# Output of a DFT surrogate (not simulated directly)

monolayer Bi2Se3 on Sb(01-12) was studied in ML-r2SCAN+rVV10, where its work of adhesion W_adh for rigid separation equals 0.34 J m-2.
Within ML-r2SCAN+rVV10, PdS2 monolayer contacted by NbS2 is found to have a work of adhesion W_adh for rigid separation of 0.31 J m-2.
WSe2 monolayer contacted by Sb(01-12) was studied in ML-r2SCAN+rVV10, where its work of adhesion W_adh for rigid separation equals 0.35 J m-2.
Bi2Te3 monolayer contacted by Rh(111) was studied in ML-r2SCAN+rVV10, where its work of adhesion W_adh for rigid separation equals 1.89 J m-2.
α-In2Se3 monolayer (octahedral In down) contacted by Pb(100) was studied in ML-r2SCAN+rVV10, where its work of adhesion W_adh for rigid separation equals 0.48 J m-2.
HfSe2 monolayer contacted by Tl(0001) was studied in ML-r2SCAN+rVV10, where its work of adhesion W_adh for rigid separation equals 0.55 J m-2.
Within ML-r2SCAN+rVV10, HfS2 monolayer contacted by Ti(11-20) is found to have a work of adhesion W_adh for rigid separation of 3.75 J m-2.
Within ML-r2SCAN+rVV10, Bi2Se3 monolayer contacted by Cd(0001) is found to have a work of adhesion W_adh for rigid separation of 0.49 J m-2.
Within ML-r2SCAN+rVV10, ZrNCl monolayer contacted by WSi2(110) is found to have a work of adhesion W_adh for rigid separation of 0.38 J m-2.
MoS2 monolayer contacted by Cu3Au(111) was studied in ML-r2SCAN+rVV10, where its work of adhesion W_adh for rigid separation equals 0.84 J m-2.
GaS monolayer contacted by TaSe2 was studied in ML-r2SCAN+rVV10, where its work of adhesion W_adh for rigid separation equals 0.25 J m-2.
Within ML-r2SCAN+rVV10, monolayer BiOI on TiC(100) is found to have a work of adhesion W_adh for rigid separation of 0.33 J m-2.
WSSe monolayer (S side down) contacted by NbSe2 was studied in ML-r2SCAN+rVV10, where its work of adhesion W_adh for rigid separation equals 0.30 J m-2.
monolayer WSi2N4 on In(101) was studied in ML-r2SCAN+rVV10, where its work of adhesion W_adh for rigid separation equals 0.32 J m-2.
PtTe2 monolayer contacted by Nb(110) was studied in ML-r2SCAN+rVV10, where its work of adhesion W_adh for rigid separation equals 2.02 J m-2.
Within ML-r2SCAN+rVV10, GaSe monolayer contacted by Ru(0001) is found to have a work of adhesion W_adh for rigid separation of 1.14 J m-2.
Within ML-r2SCAN+rVV10, PbI2 monolayer contacted by Pd(110) is found to have a work of adhesion W_adh for rigid separation of 1.54 J m-2.
Sb2Te3 monolayer contacted by Ru(10-10) was studied in ML-r2SCAN+rVV10, where its work of adhesion W_adh for rigid separation equals 3.45 J m-2.
phosphorene monolayer contacted by RuO2(110) was studied in ML-r2SCAN+rVV10, where its work of adhesion W_adh for rigid separation equals 2.14 J m-2.
Within ML-r2SCAN+rVV10, monolayer GaS on TaN(110) is found to have a work of adhesion W_adh for rigid separation of 2.82 J m-2.
Within ML-r2SCAN+rVV10, monolayer GaS on Nb(100) is found to have a work of adhesion W_adh for rigid separation of 5.94 J m-2.
Within ML-r2SCAN+rVV10, WSSe monolayer (S side down) contacted by Td-WTe2 is found to have a work of adhesion W_adh for rigid separation of 0.26 J m-2.
GeS monolayer contacted by Sb(01-12) was studied in ML-r2SCAN+rVV10, where its work of adhesion W_adh for rigid separation equals 0.40 J m-2.
h-BN monolayer contacted by Ag(110) was studied in ML-r2SCAN+rVV10, where its work of adhesion W_adh for rigid separation equals 0.39 J m-2.
Within ML-r2SCAN+rVV10, SnO monolayer contacted by Co(0001) is found to have a work of adhesion W_adh for rigid separation of 1.58 J m-2.
Within ML-r2SCAN+rVV10, α-In2Se3 monolayer (octahedral In down) contacted by Pd(111) is found to have a work of adhesion W_adh for rigid separation of 1.64 J m-2.
Within ML-r2SCAN+rVV10, SnS2 monolayer contacted by Re(0001) is found to have a work of adhesion W_adh for rigid separation of 6.51 J m-2.
monolayer WSi2N4 on NiSi2(110) was studied in ML-r2SCAN+rVV10, where its work of adhesion W_adh for rigid separation equals 0.34 J m-2.
MoTe2 monolayer contacted by Al(100) was studied in ML-r2SCAN+rVV10, where its work of adhesion W_adh for rigid separation equals 0.41 J m-2.
α-In2Se3 monolayer (octahedral In down) contacted by As(01-12) was studied in ML-r2SCAN+rVV10, where its work of adhesion W_adh for rigid separation equals 0.35 J m-2.
Within ML-r2SCAN+rVV10, monolayer arsenene on ZrSiS is found to have a work of adhesion W_adh for rigid separation of 0.27 J m-2.
MoTe2 monolayer contacted by CuZn(110) was studied in ML-r2SCAN+rVV10, where its work of adhesion W_adh for rigid separation equals 0.70 J m-2.